Surrogate-model predictions

| Formula | Functional | Remark | Ideal work of separation (W_sep) [J/m²] |
|---|---|---|---|
| Fm-3m Co2MnSn(100) on R-3m Sb2Te2Se(0001) | ML-estimated r2SCAN+rVV10 | this method failed a lab check: work of separation | 1.78 |
| film of Ti₃B₄(001) on CuInO₂(112̄0) | ML-estimated r2SCAN+rVV10 | this method failed a lab check: work of separation | 2.73 |
| film of YScO₃(100) on P(010) | ML-estimated r2SCAN+rVV10 | - | 0.46 |
| film of Ba₃Nb₂O₈(0001) on SrBiO₃(011) | ML-estimated r2SCAN+rVV10 | - | 1.05 |
| Pm-3m LaZn(111) on I4/mmm TiAl3(101) | ML-estimated r2SCAN+rVV10 | - | 2.78 |
| film of Ta₂Si(101) on NbAu₂(101̄0) | ML-estimated r2SCAN+rVV10 | - | 4.58 |
| film of Nb₅B₆(010) on Ca₂Ta₂O₇(100) | ML-estimated r2SCAN+rVV10 | this method failed a lab check: work of separation | 1.25 |
| film of TmMg(100) on Ir₂P(110) | ML-estimated r2SCAN+rVV10 | - | 4.35 |
| P42/mnm RuO2(100) on P63/mmc NbSe2(0001) | ML-estimated r2SCAN+rVV10 | - | 0.43 |
| film of CaSe(100) on Pb₂ZrTiO₆(110) [perovskite (100)] | ML-estimated r2SCAN+rVV10 | - | 1.47 |
| P4/mcc NbTe4(110) on Pnma K2SO4(001) | ML-estimated r2SCAN+rVV10 | this method failed a lab check: work of separation | 0.19 |
| Pnnm Pd2B(101) on Pnma LaYO3(110) | ML-estimated r2SCAN+rVV10 | this method failed a lab check: work of separation | 1.15 |
| film of CuRhO₂(011̄2) on Ge₄As₂Te₇(0001) | ML-estimated r2SCAN+rVV10 | - | 0.93 |
| film of Ti₂N(210) on PtSb(101̄0) | ML-estimated r2SCAN+rVV10 | - | 3.19 |
| film of HoMg(110) on CaTi₂O₄(001) | ML-estimated r2SCAN+rVV10 | - | 2.04 |
| Fd-3m MgCu2(110) on Im-3m Nb(110) | ML-estimated r2SCAN+rVV10 | - | 3.26 |
| film of HoS(100) on Zr₃Si(100) | ML-estimated r2SCAN+rVV10 | - | 2.03 |
| film of FeAl₃Si₂(001) on HoMg(100) | ML-estimated r2SCAN+rVV10 | - | 3.12 |
| film of Ca₄As₂O(001) on PrAlO₃(112̄0) | ML-estimated r2SCAN+rVV10 | - | 1.03 |
| film of tetragonal YSi₂(001) on Hg₃S₂Cl₂(100) | ML-estimated r2SCAN+rVV10 | this method failed a lab check: work of separation | 0.89 |
| film of Ag(111) on Ta₂Se(001) | ML-estimated r2SCAN+rVV10 | - | 0.81 |
| film of ZrPtGe(100) on Pd₂B(010) | ML-estimated r2SCAN+rVV10 | - | 3.67 |
| P-6m2 MoP(0001) on Pnma SrHfO3(001) | ML-estimated r2SCAN+rVV10 | this method failed a lab check: work of separation | 2.06 |
| Fm-3m NdTe(100) on P63/mmc TaS2(0001) | ML-estimated r2SCAN+rVV10 | - | 1.37 |